A fitted model's guesses for real and hypothetical materials (not simulated directly)

We ran ML-r²SCAN shifted to the HSE06 gap on RbBaPO4 [Pnma] and found that its Abbe number Vd is 69. We ran ML-r²SCAN on Y3Co3Ni9As4Se [P1] and found that its ρ0λ product is 28 ×10⁻¹⁶ Ω m².